{"compound": "Ga4B6O15", "space_group": "Pnma", "method": "ML-DFT-r2SCAN", "stiffness matrix element C12 [GPa]": 70}